crystal; functional; remark; Schottky barrier Φn [eV]
cubic Nb₃Pt (111) contact on β-BaO₂H₂ (001); ML-r2SCAN+rVV10 with HSE06 band edges; this method failed a lab check; 1.77
trigonal Ag₂F (10-10) contact on monoclinic Al₂O₃ (100); ML-r2SCAN+rVV10 with HSE06 band edges; this method failed a lab check; 3.71
monoclinic TaTe₂ (20-1) contact on tetragonal Sr₄P₂O (110); ML-r2SCAN+rVV10 with HSE06 band edges; this method failed a lab check; 1.67
pyrite-type PdAs₂ (100) contact on cubic CdTe (100); ML-r2SCAN+rVV10 with HSE06 band edges; this method failed a lab check; 0.69
P-6m2 MoP(0001) on P2/c YTaO4(001); ML-r2SCAN+rVV10 with HSE06 band edges; this method failed a lab check; 1.57
tetragonal MnPd (001) contact on tetragonal BiOCl (001); ML-r2SCAN+rVV10 with HSE06 band edges; this method failed a lab check; -0.37
tetragonal TiAl (110) contact on cubic GeTe (111); ML-r2SCAN+rVV10 with HSE06 band edges; this method failed a lab check; 0.20
TiSi₂ (010) (Cmcm) contact on orthorhombic BiVO₄ (010); ML-r2SCAN+rVV10 with HSE06 band edges; this method failed a lab check; 0.37
rhombohedral SrSn₂As₂ (0001) contact on orthorhombic antiperovskite Ca₃AsN (100); ML-r2SCAN+rVV10 with HSE06 band edges; this method failed a lab check; 1.41
Im-3m W(110) on F-43m SiC(110); ML-r2SCAN+rVV10 with HSE06 band edges; this method failed a lab check; 0.42
tetragonal TaO₂ (110) contact on orthorhombic NaAlF₄ (010); ML-r2SCAN+rVV10 with HSE06 band edges; this method failed a lab check; 2.88
P21/m MoTe2(001) on P42/mmc PtS(101); ML-r2SCAN+rVV10 with HSE06 band edges; this method failed a lab check; 0.93
Pm-3n Mo3Si(100) on Fm-3m LaP(100); ML-r2SCAN+rVV10 with HSE06 band edges; this method failed a lab check; -0.41
fluorite-type NiSi₂ (110) contact on rock-salt KH (100); ML-r2SCAN+rVV10 with HSE06 band edges; this method failed a lab check; 3.50
orthorhombic PdSi (011) contact on monoclinic Ta₂O₅ (100); ML-r2SCAN+rVV10 with HSE06 band edges; this method failed a lab check; 0.25
cubic NiAl (110) contact on orthorhombic Sb₂S₃ (100); ML-r2SCAN+rVV10 with HSE06 band edges; this method failed a lab check; 0.64
cubic ScPd₃ (111) contact on tetragonal Si₃Ge (210) [diamond structure (310)]; ML-r2SCAN+rVV10 with HSE06 band edges; this method failed a lab check; 0.52
orthorhombic Mo₂C (111) contact on tetragonal ZrO₂ (100); ML-r2SCAN+rVV10 with HSE06 band edges; this method failed a lab check; 1.64
γ′-Cu₃Al (001) contact on cubic Ca₃SnO (110), lattice match 2; ML-r2SCAN+rVV10 with HSE06 band edges; this method failed a lab check; 0.68
Pm-3m LuPd(100) on F-43m ZnS(100); ML-r2SCAN+rVV10 with HSE06 band edges; this method failed a lab check; 1.36
cubic SrHg (110) contact on monoclinic LuTaO₄ (010); ML-r2SCAN+rVV10 with HSE06 band edges; this method failed a lab check; 0.52
tetragonal W₅Si₃ (100) contact on tetragonal BAsO₄ (100); ML-r2SCAN+rVV10 with HSE06 band edges; this method failed a lab check; 1.33
cubic ThN (111) contact on cubic SrS (100); ML-r2SCAN+rVV10 with HSE06 band edges; this method failed a lab check; 0.20
Im-3m Na(110) on Pnma Sr3GeO(010); ML-r2SCAN+rVV10 with HSE06 band edges; this method failed a lab check; 0.53